crystal  symmetry  theory  result
K3Cu2CaF9  #14  ML-r²SCAN  incompressibility 51.6 GPa
Cd2MoO4(SeO3)  #4  ML-HSE06  ε_inf 3.40